# Estimates from a network trained on simulations for materials that may not exist

According to ML-r²SCAN, Mn2TaGe (space group Fm-3m) has a net magnetization of 1.169 μ_B/atom.